Estimated by a model fitted to DFT

* polar orthorhombic HfO2, Sc replacing a Hf atom next to an extra, interstitial K atom: ML-predicted HSE06 (remark: shallow levels aren't counted) 0/-2 level relative to the VBM 5.83 eV
* α-Al2O3, diffusing Y interstitials [+3]: estimated r2SCAN migration barrier 3.86 eV
* Si-I, H_i-Mn_i complex: estimated HSE06 energy released by the reaction H_i(0) + Mn_i(+1) → H_i–Mn_i(+1) 1.93 eV
* SiGe, ordered as zinc blende (the real alloy is random), Bi_Ge-C_Si pair: surrogate HSE06 binding energy of the -1 complex 0.46 eV
* Ag [Fm-3m], vacancy-mediated Mg diffusion, fcc, on Ag's site, paired with a vacancy of Ag: estimated r2SCAN kinetic barrier to long-range diffusion 0.57 eV
* cubic GaSb, nearest-neighbour configuration of Ti occupying one Ga site and a single Na interstitial: estimated HSE06 (remark: shallow levels aren't counted) +2/0 charge-state transition energy above the VBM 0.62 eV
* wurtzite AlN, nearest-neighbor pair of Ta substituting for Al and Ca on the Al site: ML-estimated HSE06 reaction energy gain for Ca_Al(0) + Ta_Al(+2) → Ca_Al–Ta_Al(+2) 0.37 eV
* rutile SnO2, diffusing Ta interstitials, q = +4: surrogate r2SCAN migration barrier 1.3 eV
* cubic yttrium sesquioxide [Ia-3], pair made of a vanadium interstitial defect and substitutional La on the Y site: ML-HSE06 (remark: shallow levels aren't counted) (+/2+) defect level below the bottom of the conduction band 2.32 eV
* β-Ga2O3, La occupying one Ga site adjacent to Ti substituting for Ga: ML-estimated HSE06 (remark: shallow levels aren't counted) +1/0 ionization level above the VBM 3.67 eV
* wurtzite GaN [P63mc], nearest-neighbor pair of a P_N substitution and K on the Ga site: ML-estimated HSE06 (remark: shallow levels aren't counted) +4/+2 charge-state transition energy above the VBM 0.33 eV
* HfSiO4 [I41/amd], nearest-neighbour pair of Br occupying one O site and the Si monovacancy: estimated HSE06 (remark: shallow levels aren't counted) +1/0 charge-state transition energy above the VBM 2.08 eV
* ZnO, substitutional fluorine on the oxygen site complexed with a vanadium interstitial defect: surrogate HSE06 binding energy (($\mathrm{F_{O}}$-$\mathrm{vanadium_{i}}$)$^{0}$ formed from $\mathrm{F_{O}}^{+}$ + $\mathrm{vanadium_{i}}^{+}$ + 2 e⁻, positive means attraction) -0.35 eV
* baddeleyite (ZrO2), substitutional Be on the Zr sublattice paired with a Cr atom at an interstitial site: estimated HSE06 (remark: shallow levels aren't counted) transition level above valence band (0/-1) 3.4 eV
* InP, interstitially diffusing Cu with charge +2, zinc-blende: surrogate r2SCAN migration energy 0.71 eV
* ZnTe [F-43m], interstitial Hf atoms carrying total charge +4, zinc-blende: estimated r2SCAN migration energy 1.59 eV
* Ge [Fd-3m], I migration by the interstitial mechanism, diamond-cubic, charge +3: ML-predicted r2SCAN migration enthalpy 1.7 eV
* β-Si3N4 [P63/m], complex of Hf substituting for Si and the Sb_Si substitutional defect at nearest-neighbour separation: estimated HSE06 binding energy (positive if they attract) (Hf_Si(-1) + Sb_Si(-1) → Hf_Si–Sb_Si(-2)) 0.29 eV
* 4H-SiC, complex of Mg on the Si sublattice and a single Si atom replacing C at nearest-neighbour separation: ML-estimated HSE06 energy gain upon Mg_Si(+1) + Si_C(+1) + h⁺ → Mg_Si–Si_C(+3) 2.82 eV
* crystalline InGaZnO4, with Ga and Zn ordered in rows, La on Zn's site next to Si on Ga's site: ML-HSE06 Fermi-level-dependent binding energy at mid-gap -0.13 eV
* bulk 2H-WSe2, Br_Se substitutional defect directly beside one O atom in place of a host Se atom: ML-HSE06 energy gain upon Br_Se(+1) + O_Se(0) → Br_Se–O_Se(+1) 0.09 eV
* bixbyite Sc2O3, complex of a vanadium interstitial defect and Zr at the Sc position: ML-predicted HSE06 (remark: shallow levels aren't counted) transition level above valence band (0/-1) 5.1 eV
* C [Fd-3m], substitutional Bi on the C sublattice diffusing with a C vacancy, q = -2, diamond-cubic: ML-estimated r2SCAN rate-limiting migration barrier 9.38 eV
* cubic CeO2, Re_Ce-K_i pair: ML-HSE06 binding energy associated with Re_Ce(-2) + K_i(+1) → Re_Ce–K_i(-1) 0.68 eV